Estimates, from a fitted model

ML-estimated Debye temperature [K]:
LaTl2 is 158
Ni$_{0.79}$Co$_{0.21}$S$_2$ is 435
YRe$_2$SiC$_{0.2}$Al$_{0.8}$ is 336
Mg2FeB6 is 890
BaIr2Si2 is 282
HoCuW2S8 is 244
CaLi$_3$N is 425
BaLi0.4Cu1.6SnS4 is 276
FeSi$_2$W is 500
Sr$_3$Sb$_4$Au$_4$ is 193
TiNiSi$_3$ is 566
SrGa4SnTe8 is 176
YbAuAs2 is 188
La$_2$Si$_5$B$_4$ is 553
Sm2Co3C9 is 478
Mn$_5$Pt$_2$ is 328
La$_3$Ge$_2$B$_2$N$_3$ is 359
K7S5O2 is 229
ErHg$_3$ is 144
CeMn2Co2Si2Ge is 425
YAl$_6$Fe$_6$ is 512
LaSiAu$_3$ is 197
Eu0.9Sr0.1Cl2 is 217
FeTeCl4 is 168